Calculated results with some random noise added

When the As-on-N substitution directly beside substitutional Fe on the Ga site in hexagonal GaN is calculated with approximate HSE06, the transition level above valence band (+2/+1) is -0.31 eV.